formula & symmetry & functional & estimated E$_{gap}$ [eV] \\
\hline
monoclinic C$_6$H$_6$ClNO$_2$S & Cc & ML-HSE06 hybrid DFT & 4.97 \\
cubic Sr$_4$Al$_6$O$_{12}$Te & I-43m & ML-DD-RSH-CAM with spin-orbit coupling & 5.48 \\
trigonal Y$_2$SiBr$_2$ & P-3m1 & ML-HSE06 hybrid DFT & 0.38 \\
triclinic C$_{10}$H$_8$ClGe$_8$ & P1 & ML-HSE06 hybrid DFT & 2.58 \\